Machine-learning estimates, not calculations

{"compound": "monoclinic ZrO2", "space_group": "P21/c", "system": "C on O's site next to W on Zr's site", "method": "ML-estimated hybrid DFT (HSE06)", "remark": "shallow levels aren't counted", "transition level above valence band (+6/+4) [eV]": 2.24}
{"compound": "bixbyite In2O3", "space_group": "Ia-3", "system": "Br on O's site next to Lu on In's site", "method": "surrogate hybrid DFT (HSE06)", "remark": "shallow levels aren't counted", "transition level above valence band (+3/+1) [eV]": 0.41}